Values estimated by a neural network for real and hypothetical materials (not first-principles results):

With ML-r2SCAN meta-GGA, we obtain for TaK₃O₄ (Pmn2₁) a me* of 0.58 mₑ. With ML-r2SCAN+rVV10, we obtain for BiIn2AlSe6 (P-1) a me* of 0.42 mₑ. With ML-r2SCAN+rVV10, we obtain for C₁₂H₆N₂O₂Bi₂ (P2₁/c) a me* of 2.37 mₑ. Calculations on Sr9ZnW2C2O20 (Pc) with ML-r2SCAN meta-GGA yield a me* of 4.2 mₑ. Calculations on HgZn₅TeSe₃S₅ (P2₁/c) with ML-r2SCAN meta-GGA yield a me* of 0.49 mₑ. With ML-r2SCAN meta-GGA, we obtain for IrBaRa₂O₆ (I4₁/amd) a me* of 1.34 mₑ. Calculations on HgAgKSe₂ (C2/m) with ML-r2SCAN+rVV10 yield a me* of 0.163 mₑ. Calculations on CdMg₄Ca₇C₁₂O₃₆ (Cmce) with ML-HSE06 with spin-orbit coupling where it matters yield a me* of 1.27 mₑ. Calculations on MnCaBr₄ (C2/m) with ML-r2SCAN+U+rVV10 yield a me* of 1.37 mₑ. Calculations on MoHfRb₂O₆ (P1̄) with ML-r2SCAN meta-GGA yield a me* of 2.58 mₑ. Calculations on K3Hf2TiCo3Se12 (C2/m) with ML-r2SCAN meta-GGA yield a me* of 1.48 mₑ. Calculations on Sr13Cr4Si4Mo3O34 (P4/mmm) with ML-r2SCAN+U yield a me* of 1.92 mₑ. With ML-r2SCAN+U, we obtain for MoLiKCl₆ (P1̄) a me* of 6.3 mₑ. With ML-HSE06 with spin-orbit coupling where it matters, over all directions, we obtain for MgCa₂BaSi₂O₈ (P3̄m1) a me* of 0.46 mₑ. Calculations on Ba₆AsP₂N (P2₁/c) with ML-r2SCAN+rVV10 yield a me* of 0.41 mₑ. Calculations on KIF₄ (I4/mcm) with ML-r2SCAN+rVV10 yield a me* of 1.13 mₑ.